Estimates for ideal, clean interfaces

- cubic GeTe(100) grown on CdSnAs2(110): ML-r2SCAN+rVV10 work of separation W_sep 0.7 J/m²